Machine-learning estimates, not calculations

Task: estimate the ML-estimated r2SCAN+rVV10 result for tetragonal TaRu(101) on hexagonal Nb$_{2}$AlC(10-10).
Answer: W$_{sep}$ 3.61 J m-2

Task: estimate the ML-estimated r2SCAN+rVV10 result for body-centered cubic Mo(110) on cubic TmAu(100).
Answer: W$_{sep}$ 3.38 J m-2

Task: estimate the ML-estimated r2SCAN+rVV10 result for orthorhombic PtGe$_{2}$(101) on Cu3Au-type VIr$_{3}$(110).
Answer: W$_{sep}$ 3.53 J m-2

Task: estimate the ML-estimated r2SCAN+rVV10 result for orthorhombic Ru$_{2}$Si(100) on rhombohedral Ti$_{5}$Al$_{2}$C$_{3}$(0001).
Answer: W$_{sep}$ 5.15 J m-2

Q: What does ML-estimated r2SCAN+rVV10 give for face-centered cubic Au(111) on tetragonal Pd$_{4}$S(100)?
A: The W$_{sep}$ is 2.8 J m-2.

Task: estimate the ML-estimated r2SCAN+rVV10 result for hexagonal Ti$_{2}$GaC(0001) on orthorhombic CaBr$_{2}$(110) (remark: this method failed a lab check: work of separation).
Answer: W$_{sep}$ 0.93 J m-2

Task: estimate the ML-estimated r2SCAN+rVV10 result for P6/mmm BaAg5(0001) on Pm-3n V3Sn(100).
Answer: W$_{sep}$ 2.16 J m-2

Task: estimate the ML-estimated r2SCAN+rVV10 result for CrB-type NiB(010) on pyrochlore Bi$_{2}$Ru$_{2}$O$_{7}$(100).
Answer: W$_{sep}$ 1.2 J m-2

Q: What does ML-estimated r2SCAN+rVV10 give for P-3m1 Co2AlSi2(0001) on R-3m Sr2NBr(0001) (remark: this method failed a lab check: work of separation)?
A: The W$_{sep}$ is 0.28 J m-2.

Task: estimate the ML-estimated r2SCAN+rVV10 result for cubic V$_{3}$Si(110) on rhombohedral RbHoS$_{2}$(10-11) (remark: this method failed a lab check: work of separation).
Answer: W$_{sep}$ 1.8 J m-2

Q: What does ML-estimated r2SCAN+rVV10 give for hexagonal LaCu$_{2}$(0001) on CsCl-type VTc(111)?
A: The W$_{sep}$ is 4.42 J m-2.

Task: estimate the ML-estimated r2SCAN+rVV10 result for hexagonal Hf(10-11) on hexagonal Co(0001).
Answer: W$_{sep}$ 4.39 J m-2